Estimates from a network trained on simulations for possibly hypothetical materials (not simulated directly):

ScCuRuZn in Pmmm was studied in ML-r2SCAN, where its modulus of elasticity in shear equals 60 GPa.